Output of a DFT surrogate for possibly hypothetical materials

ML-r²SCAN+rVV10 with HSE06 band edges run on PrOI (001) on a BaMg2P2 (0001) substrate (remark: 4f levels left out) finished: valence band lineup (PrOI measured from BaMg2P2) = -2.87 eV
ML-r²SCAN with hybrid band edges run on a-TiO2/WS2 monolayer gate stack (remark: a learned potential made the glass; this method failed a lab check) finished: conduction-band offset ΔE_c (barrier for electrons) = -0.03 eV
ML-r2SCAN run on In4Pt(411) surface in No. 229 finished: WF = 4.04 eV
ML-HSE06+SOC run on GaAs/In0.0625Ga0.9375As0.75P0.25 interface, pseudomorphic on GaAs(110) (remark: this method failed a lab check) finished: valence band lineup (GaAs measured from In0.0625Ga0.9375As0.75P0.25) = 0.08 eV
ML-r2SCAN run on CuPd on amorphous Al2O3 (remark: a learned potential made the glass; this method failed a lab check) finished: effective workfunction Φ_eff = 4.76 eV
ML-HSE06+SOC run on In0.1875Al0.75Ga0.0625As0.1875P0.8125/AlAs0.875Sb0.125 on GaAs(001) (remark: this method failed a lab check) finished: conduction band lineup (AlAs0.875Sb0.125 measured from In0.1875Al0.75Ga0.0625As0.1875P0.8125) = 0.12 eV
ML-r2SCAN run on Ru2BaSb2(111) surface in No. 139 finished: surface energy = 0.95 J/m²
ML-r²SCAN+rVV10 with HSE06 band edges run on Fm-3m ErSb(100) on Immm RbO(001) (remark: this method failed a lab check; 4f levels left out) finished: electron Schottky barrier = 2.67 eV
ML-HSEsol run on Cd3Se2S in No. 9 finished: ΔE_f = -0.74 eV atom⁻¹
ML-r²SCAN+rVV10 with HSE06 band edges run on Fm-3m ScAs(100) on F-43m AlP(110) (remark: this method failed a lab check) finished: electron Schottky barrier = 0.72 eV
ML-r2SCAN run on ZrNb2O5 in Fmm2 finished: average linear thermal expansion coefficient at 300 K = 4.3 ppm/°C
ML-HSE06 run on Th2GeN4 in No. 164 finished: estimated band gap = 2.52 eV
ML-r²SCAN+U run on VKTeO6 in No. 46 finished: estimated band gap = 2.35 eV
ML-r2SCAN run on CoV2Ti in No. 71 finished: unscreened plasma frequency = 4.51 eV
ML-r2SCAN run on ScYLa2O in No. 123 finished: shear modulus μ = 36.0 GPa
ML-r²SCAN with HSE06 band edges run on PtSm2BaO5 in No. 127, magnesium incorporated on the samarium sublattice, in the growth environment that most promotes this defect (remark: further charges may be stable) finished: defect formation energy with E_F halfway between the VBM and CBM = 0.37 eV